Estimates, from a fitted model

Columns: ML-estimated bulk modulus B [gigapascals]; ML-estimated formation energy [eV/atom]
CeFe2BP, 140, -0.80
K1.97Rb0.03TeBr6, 15.7, -1.13
cubic Tl2S3 (Ia-3), 23.3, -0.23
SbS2, 29.3, -0.25
LiWO3, 150, -2.28
Ir0.9Mn0.1Ga2, 156, -0.44
SrSO3, 57, -2.45
Ta2PbC, 175, -0.35
rhombohedral SrFe2Te4 (R3c), 27.1, -0.62
Rb2SeI6, 13.6, -0.72
Ba2LaGeN, 47.0, -0.91
IrNi, 275, 0.02
Bi4GaAsO6, 72, -1.23
Sc0.7Mn0.3, 68, -0.13
Co2CO4, 126, -1.45
Tl2Fe3Se5, 26.5, -0.40
triclinic Mg3Fe4P6O24 (P-1), 97, -2.47
Bi1.94Sb0.06Te1.75Se1.19, 40.5, -0.21
K3Si3P5, 28.9, -0.55
W2Ru3, 314, -0.03
GdPd2.3O0.7B0.35, 148, -1.31
Be3Te4Ag2, 51, -0.30
SiTi3Te4, 48.5, -0.81
Mg0.1TaMn0.9AlIr (F-43m), 227, -0.58
Ba2TmReO6, 155, -2.97
BaTi(GeO3)3, 101, -2.46
SrFe4Se12, 48.3, -0.53
YBi2, 57, -0.68
Al2Te3O12, 100, -1.74
Ti0.92Si0.08O2, 191, -3.25
Ge6O (P-31m), 64, -0.29
CrMn2, 141, -0.08